Rough figures, taken from calculations and perturbed at random.

With approximate DFT-HSE06, the (1+/0) thermodynamic transition level above the valence band edge for Al on Si's site next to a vacancy of C in 3C-SiC (F-43m) is about 2.14 eV.
For Zn migration by the vacancy mechanism in Nb (Im-3m, bcc, on Nb's site, paired with a vacancy of Nb), we find the approximate DFT-r2SCAN Ea for diffusion to be 3.92 eV.
Result for B on Ge's site next to Ga on Si's site in zinc-blende SiGe (F-43m, an ordered alloy), approximate DFT-HSE06 level, binding energy for neutral defects (energy released on pairing): -0.4 eV.
Note on Cl migration by the vacancy mechanism in WSe2 (P63/mmc, bulk 2H, on Se's site, paired with a vacancy of Se, charge +1): barrier to migration along the (0 0 1) plane with approximate DFT-r2SCAN is 3.1 eV.
Note on a substitutional Cl impurity at the O site adjacent to a substitutional La impurity at the Al site in alpha-alumina (R-3c) (remark: Cl_O–La_Al(-1) has rearranged away from the named sites; the host may rearrange around Cl_O–La_Al(-1)): metastable (0/1-) thermodynamic transition level below the conduction band edge with approximate DFT-HSE06 is 0.42 eV.
The approximate DFT-r2SCAN prediction for the segregation energy normalized by the number of defects of Cu Σ3(112) with substitutional P at the expanded GB site is about -0.16 eV.
Evaluating the hole barrier from MgO into BaMg2P2 for Fm-3m MgO(100) on P-3m1 BaMg2P2(10-11) with approximate r2SCAN+rVV10 with HSE06 band edges gives about -3.00 eV.
Approximate DFT-HSE06 | the Si/Si0.75Ge0.25(001) heterostructure with In replacing an interfacial Ge or Si atom (areal density 1.66 × 10¹⁴ cm⁻²) (remark: the alloy is an ordered stand-in) | relative energy when substituting for Si in the bulk-like region of Si (main interface site = 0) | about 0.19 eV
According to approximate r2SCAN (VASP, relaxed), the electron SBH shift for sample 2 of the junction between amorphous Zr0.50Si0.50 and the underlying Si with one P atom in an interstice of the film (site 2, coordination shell of 3 Zr and 3 Si) equals 0.1 eV.
Evaluating the E_rel (lowest found at r = 4.4 Å, q = 0, zero at the nearest pair) for B on C's site next to P on Si's site in 4H-SiC (P63mc) with approximate DFT-r2SCAN gives about 1.01 eV.
Density functional theory with approximate r2SCAN with HSE06 band edges puts the p-type Schottky barrier for Ir on InAs(110) (remark: this method failed a lab check: a barrier's change between two contacts on one III–V crystal; this method failed a lab check: a barrier's change between two nitrides or other such compounds on Si or Ge) at about 1.06 eV.
For the junction between Al0.3125Ga0.6875As0.75Sb0.25 and InxGa1−xAs (x = 0.625) grown on InP(001), the electron barrier from Al0.3125Ga0.6875As0.75Sb0.25 into In0.625Ga0.375As expected from approximate HSE06 with spin–orbit coupling is about -0.6 eV.
For a system consisting of a divacancy (V2) in diamond cubic silicon (Fd-3m), the approximate DFT-HSE06 binding energy for neutral defects (energy released on pairing) is about 3.08 eV.
In approximate r2SCAN (VASP, relaxed), the dopant segregation energy referenced to the bulk associated with P_Si at the a-Pt0.50Si0.50/Si contact (sample 2, plane 1, site 1, neighbours: 2 Pt, 2 Si) is about -0.77 eV.
Method: approximate DFT-HSE06; property: highest transition state energy for dopant hopping; structure: Sr migration by the vacancy mechanism in GeO2 (P42/mnm, rutile, on Ge's site, paired with a vacancy of Ge, charge -6) (remark: The guest and the vacancy have formal charges of one sign, so they may repel, and be kept together only by the definition); value: about 2.01 eV.
For the Em (3D) of In migration by the vacancy mechanism in TiO2 (P42/mnm, rutile, on Ti's site, paired with a vacancy of Ti, charge -5) (remark: The guest and the vacancy have formal charges of one sign, so they may repel, and be kept together only by the definition), approximate DFT-r2SCAN yields 1.95 eV.
Using approximate r2SCAN+rVV10 with HSE06 band edges, we find that the hole barrier from Ga2AsP into La2O3 for the tetragonal Ga2AsP (100) [zincblende (110)]/cubic La2O3 (110) heterojunction is about 3.30 eV.
